- KAgO (space group I4/mmm), Ag on K's site, in the growth that favours it most: ML-r²SCAN+rVV10 with HSE06 band edges (remark: further charges may be stable) formation energy with the Fermi level at midgap 0.88 eV
- Mg6Te5S (space group C2/m, no. 12), Te-on-S antisite defect, defect formation energy minimized over growth conditions: ML-r²SCAN with HSE06 band edges (remark: further charges may be stable) formation energy with the Fermi level at midgap -0.04 eV